a-Si<sub>0.9</sub>Tm<sub>0.1</sub>O<sub>1.67</sub>N<sub>0.19</sub> in contact with 4H-SiC; ML-r2SCAN with hybrid band edges (remark: a learned potential made the glass; this method failed a lab check; 4f levels left out); conduction band offset (CBO, the insulator minus the semiconductor) 2.58 eV
Re4ThNa2Si2P2 (Immm); ML-DFT-r2SCAN; predicted band gap 0.00 eV
amorphous W–Ge–Se (15 at.% W, 36 at.% Ge and 49 at.% Se); ML-DFT-r2SCAN (remark: a learned potential made the glass); static dielectric constant 16.2
KLaBr<sub>3</sub>Cl<sub>2</sub> (Pnma); ML-DFT-r2SCAN; elastic shear modulus 6.6 GPa
NbGa3 on InAlAs2(001); ML-DFT-r2SCAN; specific interfacial energy 1.06 J/m²
ZrCr<sub>2</sub>/β-Ga<sub>2</sub>O<sub>3</sub> (100) metal-semiconductor junction; ML-r2SCAN with HSE06 band edges (remark: this method failed a lab check); φ<sub>Bn</sub> 0.23 eV
ScAl<sub>3</sub>N<sub>4</sub> (010) [wurtzite (11-20)]/La<sub>2</sub>Zr<sub>2</sub>O<sub>7</sub> (110); ML-r2SCAN+rVV10 with HSE06 band edges; valence band step from the substrate to the film 1.21 eV
Ca<sub>2</sub>MgAlN<sub>3</sub> (P2<sub>1</sub>2<sub>1</sub>2<sub>1</sub>); ML-DFT-r2SCAN; ΔE<sub>f</sub> -1.15 eV atom⁻¹